Estimates, from a fitted model

# ML-estimated volume per atom [Å³/atom]; ML-estimated bulk modulus [GPa]; ML-estimated formation energy [eV/atom]
K₃NaGaH₉Pd | 14.71 19.2 -0.28
CeP₅ | 20.7 50 -0.68
Sn₀.₈Pt₀.₂Ta₂O₆ | 12.69 141 -2.67
K₂CuN₄O₁₂ | 13.92 18.1 -0.75
BiF (C2/m, monoclinic) | 20.9 43.1 -1.38
NaScV₂O₇ | 13.64 62 -2.74
LuFe₃B₄O₁₂ | 9.77 177 -2.46
RbBaBr₃ | 39.1 17.2 -2.38
NaErSe₂O₈ | 13.12 72 -1.76
Zr₀.₆₅Cd₀.₃₅O₂ | 12.32 171 -2.92
Sr₃TeP₂Pb₃O₁₄ | 15.17 70 -2.34
YZn3Fe4O12 | 10.20 195 -1.94
YKSb | 32.5 34.8 -0.82
AgAl2SbSe2 | 25.7 56 -0.58
CaCo₂P₆H₄O₁₄ | 12.52 39.6 -1.94
NaCO₂V₄ (C2/c, monoclinic) | 10.63 187 -1.38